Learned estimates of DFT results for possibly hypothetical materials.

Formula, Symmetry, Method, Width of the hyperbolic frequency range [eV]
Sc6CCu5, C2/m, ML-DFT-r2SCAN, 0.000
monoclinic SrCu3As2, C2/m, ML-r²SCAN+rVV10, 0.000
monoclinic Zr2InAs, P2_1/m, ML-DFT-r2SCAN, 0.000
SrAgSbPbO, P4mm, ML-r²SCAN+rVV10, 0.263
La2Pt4GaP3, P3m1, ML-DFT-r2SCAN, 0.000
Ta3Nb13, Amm2, ML-DFT-r2SCAN, 0.000
monoclinic Co3Nb3Ni2, C2/m, ML-DFT-r2SCAN, 0.000
Mn6Al2C, P42/m, ML-DFT-r2SCAN, 0.000
monoclinic Zr7In5, C2/m, ML-DFT-r2SCAN, 0.000
trigonal TiW3Al2C2, P3m1, ML-DFT-r2SCAN, 0.000
tetragonal Sc2Ru5CoSi2, P4/mbm, ML-DFT-r2SCAN, 0.000
rhombohedral CuGaBi2, R-3m, ML-DFT-r2SCAN, 0.000
orthorhombic La4BiAgAs2, Cmcm, ML-r²SCAN+rVV10, 0.000
orthorhombic BaNi3Ru3Rh2, Cmmm, ML-DFT-r2SCAN, 0.000
tetragonal Sc2Cu3Tm, I4_1/amd, ML-DFT-r2SCAN, 0.000
Ti4PdCu, Cmmm, ML-DFT-r2SCAN, 0.000